{"formula": "Rb₂PdI₂F₄", "sg": "I4/mmm", "xc": "ML-DFT-HSE06", "predicted energy gap [eV]": 1.20}